orthorhombic La<sub>3</sub>Rh in Pnma; ML-r²SCAN; resistivity ρ at 300 K 283 μΩ-cm
trigonal Te<sub>6</sub>Pt<sub>10</sub>Au<sub>5</sub>S<sub>9</sub> in P-3m1; ML-r²SCAN; estimated VBM–CBM gap 0.0 eV
tetragonal W<sub>2</sub>GaP in P4mm; ML-r²SCAN; incompressibility 221 GPa
tetragonal Ba<sub>3</sub>Sc<sub>2</sub>O<sub>6</sub> in I4/mmm, K-for-Sc substitution (K<sub>Sc</sub>); ML-r²SCAN with HSE06 band edges (remark: further charges may be stable); ε(1−/0) − E<sub>v</sub> 0.8 eV
monoclinic Cs<sub>2</sub>NdTbTe<sub>4</sub> in P2/m, H interstitial (H<sub>i</sub>); an ML model of the study of a defect (r²SCAN, against HSE06's band edges) (remark: further charges may be stable); defect formation energy at mid-gap under the most favorable growth conditions 1.8 eV
orthorhombic Ti<sub>6</sub>GaGeN<sub>3</sub> in Pmmm, (101) surface plane; ML-r²SCAN; specific surface energy 1.9 J/m2
Fm-3m Ag(111) on P2/c ScTaO4(110); ML-r²SCAN+rVV10 with HSE06 band edges (remark: this method failed a lab check); electron Schottky barrier 1.9 eV
tetragonal LiBiS<sub>2</sub> in I-42d, S antisite on the Bi site (S<sub>Bi</sub>); ML-r²SCAN+rVV10 with HSE06 band edges (remark: further charges may be stable); ε(1−/0) − E<sub>v</sub> 0.9 eV